- amorphous Al-doped SrO (6 cation % Al): ML-r²SCAN (remark: a learned potential made the glass) static dielectric constant 13.6